A fitted model's guesses for materials that may not exist (not calculations)

1. orthorhombic Al2 Ca8 Sn1 (space group Immm): ML-r²SCAN absorption cross section per unit volume of a small sphere in water from 700 to 1350 nm 5.6 μm²/μm³
2. monoclinic Mo7 N12 Ta5 (space group C2/m): ML-r²SCAN mass per unit volume 11 g/cm3
3. rhombohedral S3 Se3 Si2 Sn1 (space group R3): ML-r²SCAN+rVV10 and r²SCAN hydrostatic piezoelectric strain coefficient (magnitude) 1.7 pC/N
4. orthorhombic Fe6 Ge4 Ir4 Nd3 Si4 (space group Immm): ML-r²SCAN ħω_p,min 1.5 eV
5. hexagonal Bi2 Hf1 Sc6 (space group P-62m): ML-r²SCAN width of the photon-energy range with hyperbolic dispersion 0.00 eV
6. orthorhombic La1 Li14 Y1 (space group Amm2): ML-r²SCAN predicted fundamental gap including spin–orbit effects 0.0 eV
7. hexagonal Co2 Ga1 Pt2 Zn1 (space group P6/mmm): ML-r²SCAN plasma frequency along the direction where it is highest 5.4 eV
8. Ca3BiI3 (space group P21/m): ML-r²SCAN with spin–orbit coupling spin splitting of the valence band 0.0 meV
9. rhombohedral Al2 Ca3 S6 (space group R3): ML-r²SCAN hydrostatic piezoelectric strain coefficient (magnitude) 3.6 pC/N
10. ZrO2(100) (P42/nmc) on an Y3TaO7(110) (C2221) substrate: ML-r²SCAN+rVV10 interfacial dipole energy -0.6 eV
11. monoclinic Au4 Bi4 Nb3 (space group C2/m): ML-r²SCAN reflectance at 550 nm 53 %
12. cubic B3 Li1 N6 Sr4 (space group Im-3m): ML-r²SCAN lattice vibrational free energy at 298 K 48 meV per atom
13. monoclinic Ag1 Si1 Sr2 (space group P21/m): ML-r²SCAN mean interband ε″ (800–2500 nm) 16
14. La2YSb3 (space group Immm): ML-r²SCAN+rVV10 Poisson ratio 0.25
15. SrCN2(11-20) (R-3m)/Sb2O2Se(112) (I4/mmm) junction: ML-r²SCAN+rVV10 with HSE06 band edges band offset CBM(film) − CBM(substrate) 2.5 eV
16. rhombohedral Ac1 Ga1 O3 (space group R-3c): ML-HSE predicted SOC-corrected minimum direct gap 5.1 eV